Learned estimates of DFT results for known or invented materials (not calculations):

Calculations on Ag5Cu2La4 (P2/m, #10) with ML-r2SCAN meta-GGA yield a DOS at E_F with SOC of 0.73 per eV per atom.
With ML-r2SCAN meta-GGA, we obtain for AlZnCuPd (F-43m, #216) a DOS at E_F with SOC of 0.264 per eV per atom.
Calculations on Co4Nb3B7 (Cmcm, #63) with ML-r2SCAN meta-GGA yield a DOS at E_F with SOC of 0.396 per eV per atom.
With ML-r2SCAN+rVV10, we obtain for Sc5Sb3Te2Pd2O2 (P63/mmc, #194) a DOS at E_F with SOC of 0.296 per eV per atom.